Compound & Symmetry & System & Functional & Remark & Result \\
\hline
amorphous scandium silicon aluminum oxynitride (Sc$_{0.41}$Si$_{0.41}$Al$_{0.18}$O$_{0.888}$N$_{0.544}$) & - & - & ML-HSE06 & a learned potential made the glass & predicted energy gap including band tails 4.1 eV \\
tetragonal MgHfN$_{2}$ & I4$_{1}$/amd, no. 141 & C$_\text{N}$ center & an ML model of the study of a defect (r²SCAN, against HSE06's band edges) & further charges may be stable & defect formation energy E$_{f}$ (E$_{F}$ at midgap, most favorable chemical potentials) 1.8 eV \\
amorphous SiO2/HfO2 with an oxide layer of 75% Sn and 25% Sm & - & - & ML-r²SCAN & a learned potential made the glass; this method failed a lab check; the HfO2 is largely crystalline & threshold voltage shift -0.14 V \\
WNi4 on GaP(001) & - & - & ML-r²SCAN with HSE06 band edges & this method failed a lab check & electron injection barrier 1.3 eV \\
tetragonal Au$_{2}$PdMg & P4/mmm, no. 123 & - & ML-r²SCAN & - & formation enthalpy -0.5 eV per atom \\
Gd24Ga7BO48 & Cm & neutral Gd vacancy, Gd-rich & ML-r²SCAN & - & formation energy 12.8 eV \\
amorphous La$_{0.5}$Zr$_{0.39}$Sr$_{0.11}$O$_{1.64}$ & - & - & ML-r²SCAN+rVV10 & a learned potential made the glass & formation energy per atom -3.7 eV per atom \\
tetragonal silver aluminium selenide & I$\bar{4}$2d, no. 122 & Mg$_\text{Al}$ center & ML-r²SCAN with HSE06 band edges & further charges may be stable & charge-state transition level (0/-1) referenced to the VBM 0.2 eV \\
amorphous W$_{0.64}$Al$_{0.36}$ & - & - & ML-r²SCAN & a learned potential made the glass; the modulus is about 15% above a fully relaxed glass's & tensile modulus 200 GPa \\
Ga$_{0.8125}$In$_{0.1875}$N/Ga$_{0.625}$In$_{0.375}$N heterojunction, coherently strained to (0001)-oriented GaN & - & - & ML-HSE06+SOC & this method failed a lab check & VBO (first layer − the second layer) -0.2 eV \\
NaMgF4 & P21/c & at 300 K & ML-r²SCAN+U & - & lattice thermal conductivity κ$_{l}$ in the absence of isotopic disorder 2.7 W/mK \\
orthorhombic Mg$_{2}$HgTe$_{3}$ & Pnnm, no. 58 & - & ML-r²SCAN+rVV10 & - & formation enthalpy -0.7 eV per atom \\
orthorhombic BiV$_{3}$O$_{9}$ & C222$_{1}$, no. 20 & - & ML-r²SCAN & - & m$_{h}$* 4 m0 \\
triclinic ordered MgW$_{0.5}$Mo$_{0.5}$O$_{3}$ & P1, no. 1 & - & ML-r²SCAN+U & - & formation enthalpy -2.4 eV per atom \\
triclinic In$_{4}$TeW$_{3}$O$_{16}$ & P$\bar{1}$, no. 2 & - & ML-r²SCAN & - & compression modulus 117 GPa \\
cubic YAuGa$_{3}$ & Fm$\bar{3}$m, no. 225 & (331) surface plane & ML-RPBE & - & H adsorption energy (RPBE) 0.0 eV \\
Ga$_{0.75}$In$_{0.25}$As/Al$_{0.75}$Ga$_{0.25}$As$_{0.6875}$Sb$_{0.3125}$ heterojunction, coherently strained to (001)-oriented GaAs & - & - & ML-HSE06+SOC & this method failed a lab check & VBO (first layer − the second layer) 0.0 eV \\
Hg$_{0.3125}$Zn$_{0.6875}$Se$_{0.875}$Te$_{0.125}$/ZnTe$_{0.6875}$S$_{0.3125}$ heterojunction, coherently strained to (110)-oriented Ge & - & - & ML-HSE06+SOC & this method failed a lab check & CBO (second layer − the first layer) 0.9 eV \\
crystalline Ta3Zr on amorphous HfO2 & - & - & ML-r²SCAN & a learned potential made the glass; this method failed a lab check & WF_eff 3.7 eV \\
tetragonal FrHF$_{2}$ & I4/mcm, no. 140 & (101) surface plane, from the bulk band edges & ML-HSE06 & - & VBM depth below vacuum 8.0 eV \\
stack of two MnTiSe$_{4}$ monolayers & - & - & ML-r²SCAN+rVV10 & this method failed a lab check & ideal work of separation 0.33 J/m2 \\
Ni2Si on H-terminated diamond(111) & - & - & ML-r²SCAN & - & interfacial energy per unit area (γ$_{int}$) 0.9 J/m2 \\
amorphous Sr50Al34Si16 oxide & - & - & ML-r²SCAN & a learned potential made the glass & formation energy per atom -3.2 eV per atom \\
Ga2O3 & R-3c & O migration by the vacancy mechanism, charge: -2, path: the easiest & ML-r²SCAN+U on a learned potential's paths & - & E$_{m}$ 1.5 eV \\
Zr(0001) on TiO2(110) (rutile structure) & - & - & ML-r²SCAN+rVV10 with HSE06 band edges & - & electron injection barrier 0.3 eV \\
Ru2PtGaSi2 & R3 & - & ML-PBEsol & - & compression modulus 222 GPa \\
Pd6GeAs2 & C2/m & - & ML-r²SCAN & - & intraband plasma frequency 4.2 eV \\
R3m InSe(0001)/P$\bar{6}$m2 TaN(10$\bar{1}$1), coincidence cell 4 & - & - & ML-r²SCAN+rVV10 & this method failed a lab check & work of separation W$_{sep}$ 2.3 J/m2 \\
In$_{0.25}$Ga$_{0.75}$As$_{0.3125}$Sb$_{0.6875}$/Al$_{0.125}$In$_{0.875}$As heterojunction, coherently strained to (001)-oriented GaSb & - & - & ML-HSE06+SOC & this method failed a lab check & VBO (first layer − the second layer) 0.5 eV \\
P6$_{3}$/mmc Pm(0001)/R$\bar{3}$m LaCuO$_{2}$(01$\bar{1}$2) & - & - & ML-r²SCAN+rVV10 & this method failed a lab check & work of separation W$_{sep}$ 1.7 J/m2 \\
tetragonal ZrMgReAl$_{2}$ & I4/m, no. 87 & - & ML-r²SCAN & - & predicted band gap E$_{g}$ 0.0 eV \\
tetragonal Cs$_{2}$CuCdH$_{6}$ & I4/mmm, no. 139 & - & ML-r²SCAN+rVV10 & - & predicted band gap E$_{g}$ 1.3 eV \\